ML-r2SCAN gives a neutral Gd vacancy in Gd2O3 [C2/m] (Gd-rich) a formation energy of 12.64 eV.
ML-r²SCAN+rVV10 gives a neutral missing Ge atom in BiGe4Se3 [#139] (Ge-rich limit) a formation energy of -0.44 eV.
ML-r2SCAN predicts that a neutral Fe vacancy in FeCo6Pt [C2/m] (Fe-rich) has a formation energy of 1.79 eV.
ML-r2SCAN gives a neutral missing N atom in ordered Hf0.2Zr0.8N [#87] (N-rich limit) a formation energy of 3.42 eV.
ML-r2SCAN gives a neutral Zr vacancy in Zr6C5 [C2/m] (Zr-rich) a formation energy of 6.26 eV.
ML-r2SCAN gives a neutral missing Co atom in UOsNdCoSeS [#7] (Co-rich limit) a formation energy of 0.32 eV.
ML-r²SCAN+rVV10 gives a neutral Se vacancy in WSe2 [P63/mmc] (Se-rich) a formation energy of 3.21 eV.
ML-HSE06 gives a neutral missing O atom in BiNbO4 [#88] (O-rich limit) a formation energy of 4.81 eV.
ML-r2SCAN gives a neutral N vacancy in Ca2Fe2TaN5 [C2/m] (N-rich) a formation energy of 1.15 eV.
ML-HSE06 predicts that a neutral missing O atom in SrYAlGe4O12 [#2] (O-rich limit) has a formation energy of 3.30 eV.
ML-r2SCAN gives a neutral Cu vacancy in CuGa6 [Cmcm] (Cu-rich) a formation energy of 0.35 eV.
ML-r²SCAN+rVV10 predicts that a neutral missing Mg atom in ordered Mg0.75Zn0.25Se [#215] (Mg-rich limit) has a formation energy of 5.61 eV.
ML-r²SCAN+rVV10 gives a neutral missing C atom in ordered CTe0.25Se0.75 [#160] (C-rich limit) a formation energy of -0.12 eV.
ML-r²SCAN+rVV10 predicts that a neutral missing Se atom in CdZn2Se3 [#9] (Se-rich limit) has a formation energy of 3.16 eV.
ML-r2SCAN predicts that a neutral missing O atom in AgSbO3 [#227] (O-rich limit) has a formation energy of 2.96 eV.
ML-r2SCAN gives a neutral O vacancy in BaPt(PO4)2 [C2/m] (O-rich) a formation energy of 2.69 eV.
ML-r²SCANh gives a neutral missing S atom in Ti4Sn2PIr5S3 [#8] (S-rich limit) a formation energy of 3.67 eV.
ML-r2SCAN predicts that a neutral missing Ag atom in Cs2AgP [#63] (Ag-rich limit) has a formation energy of 1.36 eV.
ML-r²SCAN+rVV10 predicts that a neutral missing Bi atom in Cs4Ho3BiTe8 [#166] (Bi-rich limit) has a formation energy of 3.51 eV.
ML-r2SCAN predicts that a neutral missing O atom in HfGe3O8 [#1] (O-rich limit) has a formation energy of 3.27 eV.
ML-r2SCAN predicts that a neutral Ga vacancy in La2GaGe [P21/m] (Ga-rich) has a formation energy of 1.93 eV.
ML-r2SCAN gives a neutral missing O atom in LiMgZn2GaO5 [#5] (O-rich limit) a formation energy of 4.50 eV.
ML-r2SCAN predicts that a neutral missing O atom in OGa [#194] (O-rich limit) has a formation energy of 4.61 eV.
ML-r2SCAN gives a neutral missing Sn atom in Sc3Ir2Sn2 [#107] (Sn-rich limit) a formation energy of 1.85 eV.
ML-r2SCAN predicts that a neutral missing vanadium atom in Sc5VN6 [#12] (V-rich limit) has a formation energy of 4.87 eV.
ML-r2SCAN gives a neutral missing Y atom in Sr2YO4 [#55] (Y-rich limit) a formation energy of 12.78 eV.
ML-r2SCAN predicts that a neutral missing Zr atom in YZr2Ni2 [#139] (Zr-rich limit) has a formation energy of 2.85 eV.
ML-r2SCAN gives a neutral missing B atom in CaB2C14 [#44] (B-rich limit) a formation energy of 4.17 eV.
ML-r2SCAN predicts that a neutral Ti vacancy in Ti3GaN [Cmcm] (Ti-rich) has a formation energy of 3.44 eV.
ML-r2SCAN gives a neutral Ni vacancy in Sc2Ni [Pnma] (Ni-rich) a formation energy of 1.62 eV.
ML-r2SCAN predicts that a neutral Te vacancy in K2Cd2Te3 [P21/c] (Te-rich) has a formation energy of 2.28 eV.
ML-r2SCAN gives a neutral missing Ca atom in Ca2SrO3 [#15] (Ca-rich limit) a formation energy of 8.51 eV.